Predictions of a model fitted to DFT for real and hypothetical materials (not simulated directly)

Crystal & Functional & Remark & Result \\
\hline
Ga0.78Y0.22O1.11N0.26 glass & ML-r2SCAN & a learned potential made the glass & predicted bandgap with tail states 2.8 eV \\
Ga0.65Mg0.35O0.719N0.404 glass & ML-r2SCAN & a learned potential made the glass & predicted bandgap with tail states 2.3 eV \\
amorphous Al53Ta27Si20 oxide & ML-r2SCAN & a learned potential made the glass & predicted bandgap with tail states 3.8 eV \\
80.7SiO2–13.6Al2O3–5.7MgO glass (mol%) & ML-HSE06 & a learned potential made the glass & predicted bandgap with tail states 5.9 eV \\
Si27Se57Te16 glass & ML-HSE06 & a learned potential made the glass & predicted electronic gap not counting tail states 2.4 eV \\
63SiO2–37MgO glass (mol%) & ML-r2SCAN & a learned potential made the glass & predicted bandgap with tail states 4.3 eV \\
amorphous Ta39S33Sc28 oxide & ML-r2SCAN & a learned potential made the glass & predicted bandgap with tail states 3.7 eV \\
amorphous Si61Mg27Al8La4 oxide & ML-r2SCAN & a learned potential made the glass & predicted bandgap with tail states 4.3 eV \\
As48Se52 glass & ML-r2SCAN+D3 & a learned potential made the glass & predicted electronic gap not counting tail states 1.6 eV \\
Ge26S17Se57 glass & ML-HSE06 & a learned potential made the glass & predicted electronic gap not counting tail states 2.5 eV \\
amorphous Sb84Y16 oxynitride with 19% N & ML-HSE06 & a learned potential made the glass & predicted bandgap with tail states 3.0 eV \\
amorphous Ga13Si8Te79 & ML-HSE06 & a learned potential made the glass & predicted electronic gap not counting tail states 1.3 eV \\
37.9Al2O3–56.6SiO2–5.5MgO glass (mol%) & ML-r2SCAN & a learned potential made the glass & predicted bandgap with tail states 4.4 eV \\
79.5SiO2–18.1La2O3–2.4Ta2O5 glass (mol%) & ML-r2SCAN & a learned potential made the glass & predicted bandgap with tail states 4.5 eV \\
amorphous Sb80Sc20 oxide & ML-r2SCAN & a learned potential made the glass & predicted bandgap with tail states 2.6 eV \\
As21Ge18Y17Te34Se10 glass & ML-r2SCAN+D3 & a learned potential made the glass & predicted electronic gap not counting tail states 1.4 eV \\
S3As9Se88 glass & ML-HSE06 & a learned potential made the glass & predicted electronic gap not counting tail states 2.2 eV \\
85Ga2O3–15Ta2O5 glass (mol%) & ML-HSE06 & a learned potential made the glass & predicted bandgap with tail states 4.4 eV \\
Si0.45Al0.38Y0.17O1.298N0.285 glass & ML-r2SCAN & a learned potential made the glass & predicted bandgap with tail states 3.7 eV \\
Si0.74Ta0.14Ga0.12O1.364N0.431 glass & ML-HSE06 & a learned potential made the glass & predicted bandgap with tail states 3.7 eV \\
amorphous Si60Ta40 oxide & ML-r2SCAN & a learned potential made the glass & predicted bandgap with tail states 4.1 eV \\
amorphous Si87Al13 oxide & ML-r2SCAN & a learned potential made the glass & predicted bandgap with tail states 5.1 eV \\
62.1MgO–23.4Al2O3–14.5La2O3 glass (mol%) & ML-HSE06 & a learned potential made the glass & predicted bandgap with tail states 4.9 eV \\
Ga11As9Te80 glass & ML-HSE06 & a learned potential made the glass & predicted electronic gap not counting tail states 1.2 eV \\